Estimates for ideal, clean interfaces

With ML-r2SCAN+rVV10, we obtain for Ca4Bi2O (001) deposited on SiO2 (001) [P4_12_12] a work of separation of 2 J/m². Calculations on YSe (100) deposited on Li2S (110) with ML-r2SCAN+rVV10 (remark: this method failed a lab check: work of separation) yield a work of separation of 0.5 J/m². With ML-r2SCAN+rVV10, we obtain for YPt2 (110) deposited on Ag2BaSnSe4 (001) (remark: this method failed a lab check: work of separation) a work of separation of 1.4 J/m². Calculations on Zr (10-10) deposited on Sb2TeSe2 (0001) with ML-r2SCAN+rVV10 (remark: this method failed a lab check: work of separation) yield a work of separation of 2.7 J/m².